Learned estimates of DFT results for possibly hypothetical materials

Task: estimate the ML-RPBE result for the LiYBaTe3(101) surface (Pnma, #62).
Answer: adsorption energy of N by RPBE 1.4 eV

Q: What does ML-RPBE give for the AlCo3Ge2(100) surface (Imm2, #44)?
A: The adsorption energy of N by RPBE is 0.0 eV.

Q: What does ML-RPBE give for the Ta2ScN2(11-23) surface (R-3m, #166)?
A: The adsorption energy of C by RPBE is 1.0 eV.

Task: estimate the ML-r²SCAN result for the Ti4N3(11-20) surface (R3m, #160).
Answer: adsorption energy of CH3 by r2SCAN -0.6 eV

Q: What does ML-RPBE give for the RhPd2Sc(10-13) surface (P6_3/mmc, #194)?
A: The adsorption energy of N by RPBE is -0.4 eV.

Task: estimate the ML-RPBE result for the Zn2Th(112) surface (I4_1/amd, #141).
Answer: adsorption energy of CO by RPBE -1.4 eV

Task: estimate the ML-RPBE result for the MnYBaS4(100) surface (P-1, #2).
Answer: adsorption energy of H by RPBE 0.1 eV

Q: What does ML-r²SCAN give for the (0001) surface of Ti6In10Fe5Cl4 (P-3m1)?
A: The adsorption energy of H by r2SCAN is -0.2 eV.

Task: estimate the ML-RPBE result for the LiAs3O8(001) surface (Amm2, #38).
Answer: adsorption energy of CH3 by RPBE 0.5 eV

Q: What does ML-RPBE give for the PdTaSi(210) surface (Pnma, #62)?
A: The adsorption energy of S by RPBE is -1.9 eV.

Task: estimate the ML model of the study of adsorption in HSE06 (starting from r²SCAN's structures) result for the In2PtZr(101) surface (P4/nmm, #129).
Answer: adsorption energy of H by HSE06 -0.5 eV

Task: estimate the ML model of the study of adsorption in HSE06+D4 (starting from r²SCAN+rVV10's structures) result for the HgGaZr(210) surface (Pnma, #62).
Answer: adsorption energy of CO by HSE06+D4 -1.6 eV

Q: What does ML-r²SCAN give for the Y15TeRh6F2(10-11) surface (R-3m, #166)?
A: The adsorption energy of H by r2SCAN is -1.0 eV.

Task: estimate the ML-RPBE result for the AlIn3Sr6(10-1) surface (P2_1/m, #11).
Answer: adsorption energy of H by RPBE -0.5 eV

Q: What does an ML model of the study of adsorption in HSE06 (starting from r²SCAN's structures) give for the TiSrO3(11-20) surface (R3m, #160)?
A: The adsorption energy of OH by HSE06 is 1.1 eV.

Task: estimate the ML-RPBE result for the AgCuNi2N(100) surface (P4/mmm, #123).
Answer: adsorption energy of H by RPBE -0.3 eV